Values estimated by a neural network for real and hypothetical materials (not first-principles results).

Ni$_{4}$Cu$_{2}$GaSi (#123) by ML-r²SCAN -> B$_{0}$ 200 GPa
Sr$_{3}$Tm$_{6}$Bi$_{4}$Se$_{12}$S$_{10}$ (#2) by ML-r2SCAN+rVV10 -> B$_{0}$ 49.9 GPa
HfV2As3Se (C2/m) by ML-r²SCAN -> B$_{0}$ 90 GPa
Rh$_{5}$SnSb (#63) by ML-r²SCAN -> B$_{0}$ 201 GPa
Si$_{2}$Ag$_{3}$SnF$_{13}$ (#7) by ML-r²SCAN -> B$_{0}$ 32.8 GPa
Lu5Zr2Mn2CrB12 (R-3m) by ML-r²SCAN -> B$_{0}$ 154 GPa
RbAu$_{3}$Al$_{4}$ (#123) by ML-r²SCAN -> B$_{0}$ 49.2 GPa
Li$_{5}$TiGe$_{2}$O$_{8}$ (#5) by ML-r2SCAN+U -> B$_{0}$ 98 GPa
Sr$_{2}$AgAu$_{2}$ (#71) by ML-GGA-PBEsol -> B$_{0}$ 54 GPa
W$_{2}$TaB$_{6}$ (#63) by ML-r²SCAN -> B$_{0}$ 329 GPa
TbCuIn (#189) by ML-r²SCAN -> B$_{0}$ 84 GPa
Dy2Se2S (Immm) by ML-r2SCAN+rVV10 -> B$_{0}$ 56 GPa